Estimated by a model fitted to DFT

Formula; Space group; Case; Theory; Migration barrier [eV]
YF3; Pnma, #62; Pd_i migration, orthorhombic, q = +2; ML-hybrid DFT (HSE06); 1.84